Within ML-r2SCAN+rVV10, glassy Pd–Zr (56 at.% Pd and 44 at.% Zr, ρ = 2.775 g/cm³) (remark: a learned potential made the glass) is found to have a formation energy of -0.56 eV/atom.
amorphous Co82B12Fe6 was studied in ML-DFT (r2SCAN) (remark: a learned potential made the glass), where its formation energy equals 0.07 eV/atom.
amorphous As20Te56Se24 was studied in ML-r2SCAN+rVV10 (remark: a learned potential made the glass), where its formation energy equals 0.08 eV/atom.
Within ML-r2SCAN+rVV10, TiTeOx glass (Ti:Te = 61:39) (remark: a learned potential made the glass) is found to have a formation energy of -2.42 eV/atom.
glassy Ni–P (84 at.% Ni and 16 at.% P) was studied in ML-DFT (r2SCAN) (remark: a learned potential made the glass), where its formation energy equals -0.16 eV/atom.
Within ML-r2SCAN+rVV10, TaBaTiOx glass (Ta:Ba:Ti = 81:13:6) (remark: a learned potential made the glass) is found to have a formation energy of -3.12 eV/atom.
SiWSrBaOx glass (Si:W:Sr:Ba = 76:11:6:7) was studied in ML-r2SCAN+rVV10 (remark: a learned potential made the glass), where its formation energy equals -2.92 eV/atom.
Within ML-r2SCAN+rVV10, amorphous Ge47B10Sb11Te32 (remark: a learned potential made the glass) is found to have a formation energy of 0.11 eV/atom.